# Estimates from a network trained on simulations for possibly hypothetical materials (not first-principles results)

1. trigonal Ba3MnTi2O9 in P-3m1, no. 164: ML-r2SCAN+U and HSE06 electronic permittivity 5.86
2. tetragonal Ba2UO2N2 in I4/mmm, no. 139: ML-hybrid DFT (HSE06) estimated band gap 1.95 eV
3. BiOF in P21/c, (100) surface: ML-r2SCAN+rVV10 ionization potential 6.70 eV
4. monoclinic La2B4O9 in C2/m, no. 12: ML-hybrid DFT (HSE06) estimated band gap 6.79 eV
5. Zn2GeSiP4 in I-4, Pt on P's site: ML-r2SCAN with HSE06 band edges (remark: further charges may be stable) transition level above valence band (0/-1) 1.05 eV
6. Ir2P(100) (Fm-3m) on Ag3PSe4(110) (Pmn21): ML-r2SCAN+rVV10 (remark: this method failed a lab check) work of separation 2.39 J/m²
7. Cs2O(0001) (R-3m) grown on MgGeP2(001) (I-42d): ML-r2SCAN+rVV10 with HSE06 band edges valence offset (film less substrate) 0.86 eV
8. tetragonal Sc3Ge2 in I4/mcm, no. 140, neutral Sc-site vacancy, Sc-rich: ML-DFT (r2SCAN) formation energy 2.01 eV
9. junction between β-Al0.75In0.25GaO3 and β-Al0.75In0.5Ga0.75O3 on a (001) β-Al0.5Ga1.5O3 substrate: an ML model of a dielectric-dependent hybrid+SOC (remark: this method failed a lab check) electron barrier from the first layer into the second -0.42 eV
10. junction between AgSbO3 and Ca0.5Pb0.5ZrO3 on a (001) LaAl0.25Sc0.75O3 substrate: an ML model of a dielectric-dependent hybrid+SOC (remark: this method failed a lab check) electron barrier from the first layer into the second 3.63 eV
11. Ca(110) (Fm-3m) contact on Sb2TeSe2(0001) (R3m): ML-r2SCAN+rVV10 with HSE06 band edges (remark: this method failed a lab check) electron barrier -0.24 eV
12. orthorhombic GaFeAu10Se4 in Pmmm, no. 47: ML-DFT (r2SCAN) plasma frequency 2.38 eV
13. orthorhombic MgAlSbTe in Pmn21, no. 31, Ge at the Al position: an ML model of the study of a defect (r2SCAN+rVV10, against HSE06's band edges, with one trapped carrier's self-interaction removed) (remark: further charges may be stable) defect's formation energy in mid-gap, under the growth that favours it 1.13 eV
14. ML MoS2/Sb(01-12): ML-r2SCAN+rVV10 unrelaxed work of separation 0.36 J/m²
15. monoclinic KSi2As3(010) surface in C2/c, no. 15, from the bulk band edges: ML-DFT (r2SCAN) ionization potential 4.23 eV
16. AlHf/HfO2 stack, with 2 O/nm² at the interface: ML-DFT (r2SCAN) (remark: a learned potential made the glass; this method failed a lab check) effective work function 3.62 eV